At the ML-r2SCAN+U and HSE06 level, FeSr2TeO6 in P-1 shows an optical dielectric constant of 3.82. According to ML-r²SCAN, BiSrCs in P4/nmm has an ion-clamped dielectric constant (r²SCAN) of 6.09. According to ML-HSE06, FeSc3O6 in R-3 has an optical dielectric constant of 4.24. At the ML-r²SCAN level, Al2GeTe in I-42d shows an optical dielectric constant of 10.1. According to ML-r²SCAN, Rb4PoSe in P4/mmm has an optical dielectric constant of 3.37. According to ML-HSE06, MgGeBr4 in I-4 has an optical dielectric constant of 3.58. According to ML-HSE06, Cd6Nd2S9 in P31m has an optical dielectric constant of 5.37. According to ML-HSE06, Cu2BaS2 in Fddd has an optical dielectric constant of 6.81. According to ML-r2SCAN and r2SCAN+rVV10, SiP2 in Pbam has an optical dielectric constant of 8.5. At the ML-PBEsol+U level, Bi2Ag5F12 in C2/m shows an optical dielectric constant of 4.20. At the ML-r²SCAN level, Mg2Ba2P2O in C2/m shows an optical dielectric constant of 6.37. At the ML-PBEsol+U level, K6NbVS4O4 in Fmm2 shows an optical dielectric constant of 3.31. According to ML-r²SCAN, V3Zn3Li4O12Cl in P-43n has an ion-clamped dielectric constant (r²SCAN) of 3.05. At the ML-HSE06 level, SnMoY2O8 in I-4 shows an optical dielectric constant of 4.26. According to ML-r²SCAN, Al3Ca3N5 in P-1 has an ion-clamped dielectric constant (r²SCAN) of 4.73. At the ML-HSE06 level, Ta2CaLi2O7 in Cmcm shows an optical dielectric constant of 3.97.